Predictions of a model fitted to DFT for materials that may not exist

Formula & Space group & Functional & Remark & Result \\
\hline
YCrO₃ (yttrium orthochromite) & Pnma, no. 62 & ML-r²SCAN+U, with HSE06's ε∞ & - & ε(0) 15.8 \\
amorphous Hf₀.₈Si₀.₂O₂ on a GaSb substrate & - & ML-r²SCAN with hybrid band edges & a learned potential made the glass; this method failed a lab check & ΔE_c (barrier for electrons) 2.58 eV \\
Cs2WO2F4 & C2/c & ML-r2SCAN & - & shear modulus 10.0 GPa \\
cubic Cs(110) on cubic BaSnO₃(110), coincidence cell 2 & - & ML-r²SCAN+rVV10 with HSE06 band edges & this method failed a lab check & Φ_Bn -0.67 eV \\